compound; space group; method; density of states at the Fermi level [per eV per atom]
tetragonal intermetallic ThAl4; I4/mmm; ML-r²SCAN; 0.65